Estimates for ideal, clean interfaces

crystal; method; work of separation (WoS) [J m-2]
film of Y₃Ge₅ (011) [Fdd2] on LaCd (100) [Pm3̄m]; ML-r2SCAN+rVV10; 2.82
film of Cu₂MgSiSe₄ (010) [Pmn2₁] on TiO₂ (101) [I4₁/amd]; ML-r2SCAN+rVV10; 0.29